Estimates only: a machine-learned model predicted what each named method would give, and no value below is a calculation or measurement. Some random noise has been added.

Within the estimated HSE06 hybrid DFT approximation, the binding energy (positive if they attract) (between neutral defects) for an iron-on-silicon substitution neighboring cobalt at an interstitial site in zinc-blende SiGe (long-range-ordered alloy) takes the value about 1.8 eV.
In this work, the association energy for neutral pair from neutral constituents (energy released on pairing) for Ca on Si's site next to interstitial Cu in zinc-blende SiGe (F-43m, an ordered alloy) at the estimated HSE06 hybrid DFT level is 2.03 eV.
What does estimated HSE06 hybrid DFT give for the interstitial binding energy (relative to the existing neutral cluster and a distant neutral interstitial, positive if bound) of the defect in Ge made by adding the Zn_i defect to the dopant-decorated vacancy S2V? 3.47 eV.
For the binding energy (positive if they attract) (between neutral defects) of a tellurium–chlorine defect pair (Te(Ge)–Cl(Ge)) in diamond-cubic germanium, estimated HSE06 hybrid DFT yields 1.94 eV.
System: the vacancy-dopant cluster AlSe2V in Si-I; functional: estimated HSE06 hybrid DFT; total complex binding energy (summed formation energies of the neutral constituents minus that of the neutral cluster): 6.6 eV.
Density functional theory with estimated HSE06 hybrid DFT puts the binding energy (positive if they attract) (between neutral defects) for the B–Ca complex (B_i–Ca_Ge) in zinc-blende SiGe (alloy with ordered site occupancy) at about 3.2 eV.
What does estimated HSE06 hybrid DFT give for the E_bind (> 0 is attractive) for neutral defects of a Pt–H defect pair (Pt_i–H_Ge) in zinc-blende SiGe (compositionally ordered alloy)? about 3.8 eV.
The estimated HSE06 hybrid DFT stepwise interstitial binding energy for an interstitial S atom held at the vacancy-centred GeV cluster in silicon-I (remark: all defects neutral) is about 5.0 eV.
In this work, the total complex binding energy (summed formation energies of the neutral constituents minus that of the neutral cluster) for a monovacancy with two Be and two P substituted in its first shell in germanium (Ge) at the estimated HSE06 hybrid DFT level is about 4.33 eV.
We consider Ga substituting for Si neighboring Ca substituting for Ge in zinc-blende Si0.5Ge0.5 (an ordered alloy), for which the estimated HSE06 hybrid DFT association energy (neutral defects, positive means attraction) is about 0.53 eV.
Next is an extra Hf atom between lattice sites held at a monovacancy with one Be substituted in its first shell in silicon (Si) (remark: all defects neutral), where estimated HSE06 hybrid DFT puts the interstitial trapping energy at about 4.1 eV.
At the estimated HSE06 hybrid DFT level, the interstitial trapping energy (energy before capture minus energy after, neutral charge states throughout) for the complex formed when the Fe interstitial joins a vacant site bordered by three Al in substitutional positions in diamond cubic silicon (#227) is 2.15 eV.
Estimated HSE06 hybrid DFT predicts the complex binding energy (neutral defects, positive if bound) for the $\mathrm{Nb_{Si}}$–$\mathrm{Cr_{i}}$ pair in zinc-blende SiGe (F$\bar{4}$3m, ordered alloy) to be 1.25 eV.
For a system consisting of the dopant-decorated vacancy As2InV in Ge, the estimated HSE06 hybrid DFT total binding energy (neutral cluster relative to all its separate neutral parts, positive if bound) is 3.8 eV.
Turning to Ca on Si's site next to Nb on Si's site in diamond cubic Si (Fd-3m), the estimated HSE06 hybrid DFT complex binding energy for neutral pair from neutral constituents (energy cost of separating the pair) amounts to about 3.6 eV.
